Properties predicted by machine learning for possibly hypothetical materials (not calculations).

rhombohedral Sn2O3 (tin sesquioxide) (space group R-3), interstitial H atom (H(i)) / an ML model of the study of a defect (r²SCAN+rVV10, against HSE06's band edges, with one trapped carrier's self-interaction removed) (remark: further charges may be stable) / defect formation enthalpy at mid-gap E_F under the growth conditions most favourable to the defect: 1.55 eV
ZnS (space group P63mc), Ho on Zn's site, in the growth that favours it most / ML-r²SCAN with HSE06 band edges (remark: further charges may be stable) / formation energy (E_F = E_g/2): 0.97 eV
monoclinic BaTi5O11 (barium pentatitanate) (space group P21/c), interstitial Zn atom (Zn(i)) / an ML model of the study of a defect (r²SCAN, against HSE06's band edges, with one trapped carrier's self-interaction removed) (remark: further charges may be stable) / defect formation enthalpy at mid-gap E_F under the growth conditions most favourable to the defect: -1.90 eV
orthorhombic AuS3SnY (space group Pnma), native S interstitial (S(i)), in the growth environment that most promotes this defect / ML-r²SCAN with HSE06 band edges (remark: further charges may be stable) / formation energy (E_F = E_g/2): 1.26 eV
W4Se3S3O2 (space group P1), interstitial O, in the growth that favours it most / ML-r²SCAN+rVV10 with HSE06 band edges (remark: further charges may be stable) / formation energy (E_F = E_g/2): 2.26 eV
hexagonal MgMoN2 (space group P63/mmc), Mn substituting for N (Mn(N)), in the growth environment that most promotes this defect / ML-r²SCAN with HSE06 band edges (remark: further charges may be stable) / formation energy (E_F = E_g/2): 4.67 eV
tetragonal ZnGeAs2 (zinc germanium arsenide) (space group I-42d), interstitial H atom (H(i)) / an ML model of the study of a defect (r²SCAN, against HSE06's band edges) (remark: further charges may be stable) / defect formation enthalpy at mid-gap E_F under the growth conditions most favourable to the defect: 1.79 eV
monoclinic V2O5 (vanadium(V) oxide) (space group C2/m), Ti substituting for vanadium (Ti(V)) / an ML model of the study of a defect (r²SCAN+rVV10, against HSE06's band edges) (remark: further charges may be stable) / defect formation enthalpy at mid-gap E_F under the growth conditions most favourable to the defect: 1.85 eV
monoclinic Ca4F2O7Zr2 (space group P21/c), F monovacancy (V(F)), in the growth environment that most promotes this defect / ML-r²SCAN with HSE06 band edges (remark: further charges may be stable) / formation energy (E_F = E_g/2): -0.46 eV
tetragonal Al2PSb (space group P-4m2), Sb monovacancy (V(Sb)), in the growth environment that most promotes this defect / ML-r²SCAN+rVV10 with HSE06 band edges (remark: further charges may be stable) / formation energy (E_F = E_g/2): 2.54 eV
cubic CaSn3Te4 (space group Pm-3m), Ca-on-Te antisite (Ca(Te)), in the growth environment that most promotes this defect / ML-r²SCAN+rVV10 with HSE06 band edges (remark: further charges may be stable) / formation energy (E_F = E_g/2): 2.17 eV
Ca3PbS4 (space group I-43m), Ca vacancy, in the growth that favours it most / ML-r²SCAN with HSE06 band edges (remark: further charges may be stable) / formation energy (E_F = E_g/2): -0.36 eV
trigonal Ge3Se2Te (space group P3m1), interstitial H atom (H(i)), in the growth environment that most promotes this defect / ML-r²SCAN+rVV10 with HSE06 band edges (remark: further charges may be stable) / formation energy (E_F = E_g/2): 1.59 eV
triclinic InSScSe (space group P-1), interstitial H atom (H(i)), in the growth environment that most promotes this defect / ML-r²SCAN with HSE06 band edges (remark: further charges may be stable) / formation energy (E_F = E_g/2): 1.45 eV
monoclinic MgGeO3 (magnesium metagermanate) (space group C2/c), Cr substituting for Mg (Cr(Mg)), in the growth environment that most promotes this defect / ML-r²SCAN with HSE06 band edges (remark: further charges may be stable) / formation energy (E_F = E_g/2): 0.01 eV
orthorhombic Ga3InRb4S10Zn2 (space group P212121), Mg substituting for Zn (Mg(Zn)), in the growth environment that most promotes this defect / ML-r²SCAN with HSE06 band edges (remark: further charges may be stable) / formation energy (E_F = E_g/2): 0.00 eV
monoclinic AlGeS3Tl (space group P21/m), Sc substituting for Ge (Sc(Ge)), in the growth environment that most promotes this defect / ML-r²SCAN with HSE06 band edges (remark: further charges may be stable) / formation energy (E_F = E_g/2): 1.52 eV
orthorhombic O7TaY3 (space group C2221), interstitial H atom (H(i)), in the growth environment that most promotes this defect / ML-r²SCAN with HSE06 band edges (remark: further charges may be stable) / formation energy (E_F = E_g/2): 0.73 eV
orthorhombic Ba2BiInS5 (space group Cmc21), Sn substituting for Bi (Sn(Bi)), in the growth environment that most promotes this defect / ML-r²SCAN+rVV10 with HSE06 band edges (remark: further charges may be stable) / formation energy (E_F = E_g/2): 0.32 eV
cubic ZnO (zinc oxide) (space group F-43m), Tm substituting for Zn (Tm(Zn)), in the growth environment that most promotes this defect / ML-r²SCAN with HSE06 band edges (remark: further charges may be stable) / formation energy (E_F = E_g/2): -0.16 eV
Y3O4I (space group Cmcm), I vacancy, in the growth that favours it most / ML-r²SCAN with HSE06 band edges (remark: further charges may be stable) / formation energy (E_F = E_g/2): -0.14 eV
ZnAlPS (space group R3m), Sn on P's site / an ML model of the study of a defect (r²SCAN, against HSE06's band edges, with one trapped carrier's self-interaction removed) (remark: further charges may be stable) / defect formation enthalpy at mid-gap E_F under the growth conditions most favourable to the defect: 1.99 eV
tetragonal Ba2TiO4 (barium orthotitanate) (space group I4/mmm), Ti monovacancy (V(Ti)), in the growth environment that most promotes this defect / ML-r²SCAN with HSE06 band edges (remark: further charges may be stable) / formation energy (E_F = E_g/2): 2.76 eV